Within ML-r2SCAN with HSE06 band edges, V_Na in sodium indate (R-3m, No. 166) (remark: further charges may be stable) is found to have a trap level E_t − E_v (0/-1) of 0.94 eV.
Within ML-r2SCAN with HSE06 band edges, N_O in yttrium oxide (C2/m, No. 12) (remark: further charges may be stable) is found to have a trap level E_t − E_v (0/-1) of 2.02 eV.